monoclinic LaY4Sc [C2/m] | ML-r2SCAN meta-GGA | absorptive part of the interband relative permittivity at 2 eV: 17.4
orthorhombic Mg5GaAg2Pd5 [Pnma] | ML-r2SCAN meta-GGA | absorptive part of the interband relative permittivity at 2 eV: 5.86
tetragonal Sc6GaAl [P4/mmm] | ML-r2SCAN meta-GGA | absorptive part of the interband relative permittivity at 2 eV: 15.3
Hf13Ag2TeS27 [I-4m2] | ML-r2SCAN meta-GGA | absorptive part of the interband relative permittivity at 2 eV: 2.68
Ca2AuSi3 [P6/mmm] | ML-r2SCAN meta-GGA | absorptive part of the interband relative permittivity at 2 eV: 11.5
rhombohedral Hf8Sb3BrTe4 [R-3m] | ML-r2SCAN meta-GGA | absorptive part of the interband relative permittivity at 2 eV: 11.9
trigonal La3TeS2 [P-3m1] | ML-r²SCAN+rVV10 | absorptive part of the interband relative permittivity at 2 eV: 2.35
orthorhombic MoW4Al3 [Pmmm] | ML-r2SCAN meta-GGA | absorptive part of the interband relative permittivity at 2 eV: 25.2
monoclinic Sr2Ru2Cu [C2/c] | ML-r2SCAN meta-GGA | absorptive part of the interband relative permittivity at 2 eV: 19.1
triclinic Y7Ga2Cu11Ag6 [P1] | ML-r2SCAN meta-GGA | absorptive part of the interband relative permittivity at 2 eV: 13.9
monoclinic Ti2Cu2AgPtAu [P2/m] | ML-r2SCAN meta-GGA | absorptive part of the interband relative permittivity at 2 eV: 21.6
V3AuCa5 [P6/mmm] | ML-r2SCAN meta-GGA | absorptive part of the interband relative permittivity at 2 eV: 13.1
tetragonal Ti2ScPt9 [P4/mmm] | ML-r2SCAN meta-GGA | absorptive part of the interband relative permittivity at 2 eV: 40.7
orthorhombic Ca3Zn9Al2 [Immm] | ML-r2SCAN meta-GGA | absorptive part of the interband relative permittivity at 2 eV: 22.4
orthorhombic La2Cu2Ga [Immm] | ML-r2SCAN meta-GGA | absorptive part of the interband relative permittivity at 2 eV: 20.0
monoclinic YMn4B4 [P2/c] | ML-r2SCAN meta-GGA | absorptive part of the interband relative permittivity at 2 eV: 20.5